Estimates, from a fitted model

# ML-estimated E_g [electron volts]; ML-estimated bulk modulus B [GPa]
thallium barium selenide (Tl2Ba3Se4): 2.18, 31.1
Ag2Al1.95In0.05SiSe6 (Cc): 2.62, 42.1
KSc2CuS4: 1.76, 67
C2H5As3Hg4OCl4: 2.81, 16.8
magnesium antimonide (Mg4Sb3): 0.73, 37.7
ordered Rb0.5K0.5AlS2: 4.38, 25.0
Cu0.62Zn0.38SeO3: 2.83, 39.6
aluminum iron oxide (Al1.6Fe0.4O3): 3.12, 218
Ag2SiSe3: 1.86, 46.8
Ca5Ir6Os2O25: 0.31, 136
cesium sodium phosphide (CsNa2P) (Pmmn): 1.08, 18.9
RbVSe2: 0.83, 34.4
Cs2BaGeS4 (I-42m): 3.68, 23.4
Ba1.9Cd0.1ZnSi2S7: 4.02, 43.1
indium holmium selenide (In5.98Ho0.02Se7): 0.65, 42.9
Dy0.9Tm0.1ClO: 5.62, 80
Na2GeS3: 3.18, 26.8
LaSCl0.2I0.8 (Pnma): 3.42, 42.9
In1.63Ga0.37CuS3.5: 1.57, 66
KSrZn6V5O20: 2.81, 93
HgAg2GeTe4: 0.39, 42.4
Al0.03In0.97P: 1.44, 70
Al2Sn(TaS3)2: 1.10, 65
Tl2Fe3N5: 0.80, 94
neodymium praseodymium tin oxide (Nd1.97Pr0.03Sn2O7) (Fd-3m): 4.44, 193
CdB1.2Al0.8Se4 (I-4): 2.94, 51
AgAsS3: 2.04, 21.1
Ga0.08OZn0.92 (P6_3mc): 3.32, 141
Cs2Ti0.72Sn0.28Br6: 1.77, 11.3
ZnGa1.9Ge0.1SeS3: 3.18, 52
Be0.95Cd0.05Se (F-43m): 3.85, 86
Sr2Ba2Sb2O: 1.03, 40.4